In0.125Al0.875As/In0.0625Ga0.9375As0.75P0.25 on GaAs(110) was studied in ML-HSE06 with spin–orbit coupling (remark: this method failed a lab check), where its electron barrier from the first layer into the second equals -0.1 eV.
Within ML-HSE06 on a learned potential's paths, migration of the Ti interstitial in TiRu<sub>2</sub>O<sub>6</sub> (space group No. 139) (ion charge: 2, path: the easiest) is found to have a migration barrier of 1.9 eV.
Within ML-r2SCAN, the ScGa<sub>3</sub>/AlGaN<sub>2</sub> (10-10) interface is found to have an interface energy of 0.6 J/m².
Within ML-r2SCAN, AgZn<sub>2</sub>WO<sub>6</sub> (space group No. 1) is found to have a mean electron effective mass of 3 electron masses.
Within ML-r2SCAN, YSc2AgC (space group P4/mmm) is found to have a plasma frequency of 2.7 eV.
CaWO<sub>4</sub> (001) [I4<sub>1</sub>/a] covered by CuBSe<sub>2</sub> (110) [I-42d] was studied in ML-r2SCAN+rVV10 (remark: this method failed a lab check), where its work of separation equals 0.4 J/m².
Within ML-r2SCAN+rVV10, AgBiSbS<sub>4</sub> (space group No. 74) is found to have a plasma frequency of 2.0 eV.
Within ML-HSE06, the (10-14) surface plane of MgGa<sub>2</sub>O(BO<sub>3</sub>)<sub>2</sub> (space group No. 155) (from the bulk band edges) is found to have an ionization potential of 8.6 eV.